Estimated by a model fitted to DFT

Task: estimate the surrogate HSE06 result for zirconium on the zinc site beside silver substituting for indium in InGaZnO4 (P2/m) (an ordered alloy) (remark: shallow levels aren't counted).
Answer: transition level for +1/0 relative to the VBM 0.82 eV

Task: estimate the ML-HSE06 result for a nearest-neighbor pair of sulfur at an oxygen site and beryllium in place of one copper atom in cuprite Cu2O.
Answer: charge-conserving binding energy for Be_Cu(+1) + S_O(0) → Be_Cu–S_O(+1) 0.23 eV

Task: estimate the ML-predicted HSE06 result for a complex of interstitial Fe and substitutional Sn on the Zn site at nearest-neighbour separation in zinc-blende ZnS (F-43m).
Answer: binding energy (positive if they attract) (Sn_Zn(+2) + Fe_i(+1) → Sn_Zn–Fe_i(+3)) -0.95 eV

Q: What does surrogate r2SCAN give for the K interstitial [+1] in SnO (tetragonal)?
A: The rate-limiting migration barrier is 0.53 eV.

Task: estimate the surrogate HSE06 result for the nearest-neighbour configuration of a single Nb atom replacing La and substitutional W on the Al site in rhombohedral LaAlO3 (R-3c).
Answer: pair binding energy at total charge +1 0.59 eV

Q: What does estimated HSE06 give for tin on the silicon site next to a W_Si substitution in 4H-SiC?
A: The binding energy for Sn_Si(0) + W_Si(0) → Sn_Si–W_Si(0) is 0.02 eV.

Q: What does ML-predicted HSE06 give for a complex of Nb in place of one Si atom and P replacing a Si atom in sinoite (Si2N2O)?
A: The binding energy (positive if they attract) (between neutral defects) is 2.34 eV.

Q: What does ML-estimated r2SCAN give for the +5 state of mobile interstitial Bi in monoclinic ZrO2?
A: The rate-limiting migration barrier is 2.3 eV.